Estimated by a model fitted to DFT

α-Al2O3, complex of Be at an Al site and an extra, interstitial Cu atom
functional: ML-estimated HSE06
remark: shallow levels aren't counted
thermodynamic charge transition level (+1/0) from the valence band: 3.41 eV

HfO2 in Pca21, nearest-neighbor pair of a Cu_i interstitial and C at an O site
functional: estimated HSE06
remark: shallow levels aren't counted
+5/+3 level, VBM-referenced: 2.67 eV

diamond, complex of a missing C atom and a Mn_i interstitial
functional: ML-HSE06
remark: shallow levels aren't counted
thermodynamic charge transition level (0/-1) from the valence band: 3.52 eV

bulk hexagonal BN, Si_B-Ta_B complex
functional: ML-predicted HSE06
remark: shallow levels aren't counted
0/-1 level, VBM-referenced: 3.99 eV

HfZrO4 in Pc, complex of Fe replacing a Hf atom and Sc substituting for Hf, an ordered alloy
functional: ML-HSE06
remark: shallow levels aren't counted
-4/-5 thermodynamic level (from VBM): 5.55 eV

rhombohedral LaAlO3 in R-3c, C_La-Re_Al complex
functional: ML-HSE06
remark: shallow levels aren't counted
-1/-2 level relative to the VBM: 3.94 eV

α-quartz SiO2, Li-on-Si substitution and substitutional Nb on the Si site on neighbouring sites
functional: ML-estimated HSE06
remark: shallow levels aren't counted
E(+1/0) − E_VBM: 1.11 eV

monoclinic ZrO2, nearest-neighbor pair of a Ta atom occupying a Zr site and Li substituting for Zr
functional: ML-HSE06
remark: shallow levels aren't counted
transition level above valence band (-2/-3): 5.18 eV

wurtzite aluminum nitride in P63mc, no. 186, pair made of a gallium-on-aluminum substitution and an interstitial vanadium atom
functional: ML-predicted HSE06
remark: shallow levels aren't counted
transition level above valence band (0/-1): 5.19 eV

wurtzite GaN in P63mc, substitutional P on the N sublattice beside substitutional Ag on the Ga sublattice
functional: surrogate HSE06
remark: shallow levels aren't counted
0/-1 level, VBM-referenced: 1.3 eV

A-type La2O3, vanadium in an interstitial position next to a Sr substitutional on La
functional: ML-predicted HSE06
remark: shallow levels aren't counted
transition level above valence band (+2/+1): 2.89 eV

β-Si3N4 in P63/m, Hf_Si substitution paired with Sn at a Si site
functional: estimated HSE06
remark: shallow levels aren't counted
energy of the 0/-2 transition above the valence band top: 3.99 eV

4H-SiC in P63mc, first-neighbour pair formed by one Ti atom in place of a host Si atom and an interstitial C atom
functional: surrogate HSE06
remark: shallow levels aren't counted
(0/-1) level measured from the valence band maximum: 2.22 eV

wurtzite ZnO, C on O's site next to interstitial Be
functional: ML-estimated HSE06
remark: shallow levels aren't counted
thermodynamic +2/+1 level above the valence band: 0.57 eV